Estimates, from a fitted model

compound | ML-estimated thermal conductivity [W m⁻¹ K⁻¹]
BaNb3.3Ge0.7Sb12 = 1.8
Hf2AgBiSe6 = 0.78
MgTb2Se4 = 2.2
Fm-3m K2SnBr3F3 = 0.9
SrS0.6O0.4 = 4.2
BaPdO3 = 3.8
HfNiSb = 11
Nb4FeS8 = 3.2
SiPdO3 = 12
Cc Sr2TiSF6 = 1.4
Rb0.6975Ga0.2325Mo3Se3 = 1.4
Co2Ge0.12Si0.88 = 12
CdNi2TeO6 = 5.0
K4As2NiS8 = 1.1
BaCs2GeO4 = 1.0
EuAlCu = 16